Estimates, from a fitted model

For each compound: ML-estimated dielectric constant; ML-estimated average atomic volume [Å³]; ML-estimated bulk modulus [GPa]; ML-estimated hardness [HV]; ML-estimated enthalpy of formation [eV/atom]
SrDy6Si7SeO27 is 9.4, 12.71, 145, 900, -3.3
Rb$_{4}$HgAs$_{2}$ is 8.7, 41.5, 15.9, 90, -0.51
Na$_{5}$AlZn$_{4}$Se$_{8}$ is 9.7, 23.6, 34.1, 170, -1.1
Rb$_{3}$Ta$_{5}$O$_{14}$ is 35.3, 14.99, 124, 778, -2.9
EuMn(AsO$_{4}$)$_{2}$ is 10.1, 13.10, 80, 660, -2.1
SmDyO$_{3}$ is 21.4, 14.45, 151, 738, -3.8
Ca0.98La0.02SnO3 is 16.0, 12.42, 165, 900, -2.6
Ti$_{0.25}$Zr$_{0.25}$Hf$_{0.25}$Sn$_{0.225}$Ge$_{0.025}$O$_{2}$ is 26.7, 11.39, 182, 1000, -3.2